Cu2MgPdSe4 (Pmn21), neutral Se vacancy, Se-rich | ML-r²SCAN+rVV10 | defect formation enthalpy ΔHf 1.72 eV
tetragonal Ba4ZnIn (P4/mmm), neutral indium-site vacancy (VIn), indium-rich environment | ML-DFT-r2SCAN | defect formation enthalpy ΔHf 1.14 eV
cubic GeIr2Se4 (Fd-3m), neutral iridium-site vacancy (VIr), iridium-rich environment | ML-DFT-r2SCAN | defect formation enthalpy ΔHf 1.20 eV
tetragonal Th2SiN2 (I4/mmm), neutral nitrogen-site vacancy (VN), nitrogen-rich environment | ML-DFT-r2SCAN | defect formation enthalpy ΔHf 3.39 eV
orthorhombic Zn2CrN3 (Cmc2_1), neutral nitrogen-site vacancy (VN), nitrogen-rich environment | ML-DFT-r2SCAN | defect formation enthalpy ΔHf 1.48 eV
tetragonal TiSb2 (I4/mmm), neutral titanium-site vacancy (VTi), titanium-rich environment | ML-DFT-r2SCAN | defect formation enthalpy ΔHf 1.92 eV
Sc2S3 (P21/m), neutral Sc vacancy, Sc-rich | ML-DFT-r2SCAN | defect formation enthalpy ΔHf 7.85 eV
cubic NaBa3SiTe3 (I-43m), neutral tellurium-site vacancy (VTe), tellurium-rich environment | ML-DFT-r2SCAN | defect formation enthalpy ΔHf 4.24 eV
hexagonal Ta2VB6 (P6/mmm), neutral boron-site vacancy (v_B), boron-rich environment | ML-DFT-r2SCAN | defect formation enthalpy ΔHf -0.04 eV
monoclinic BaFeF5 (P2_1/c), neutral fluorine-site vacancy (VF), fluorine-rich environment | ML-r²SCAN+U | defect formation enthalpy ΔHf 3.96 eV
rhombohedral Li2CuSbTe4 (R-3m), neutral tellurium-site vacancy (VTe), tellurium-rich environment | ML-r²SCAN+rVV10 | defect formation enthalpy ΔHf 0.62 eV
Ca8LaY7Ge16Pt8 (Cmmm), neutral Ca vacancy, Ca-rich | ML-DFT-r2SCAN | defect formation enthalpy ΔHf 3.11 eV